At the ML-r²SCAN+rVV10 with HSE06 band edges level, a Cu substitutional on In in LaIn3Se6 (space group P2_1/m, no. 11) (in the growth that favours it most) (remark: further charges may be stable) shows a defect formation enthalpy with the Fermi energy at midgap of 0.64 eV. At the ML-r²SCAN+rVV10 with HSE06 band edges level, the 1L MoSSe (S side down)/Cu3Au(111) interface (remark: this method failed a lab check) shows a Φ_Bn of 0.39 eV.